According to ML-r2SCAN+rVV10 with HSE06 band edges, a Fd$\bar{3}$m TiW(110) [bcc (110)]/P2$_1$/c SrNb$_2$O$_6$(010) stack (remark: this method failed a lab check) has an electron injection barrier of 0.33 eV.
At the ML-r2SCAN+rVV10 with HSE06 band edges level, a Fm$\bar{3}$m Ag(111)/R$\bar{3}$m CuGaO$_2$(01$\bar{1}$2) stack (remark: this method failed a lab check) shows an electron injection barrier of 0.76 eV.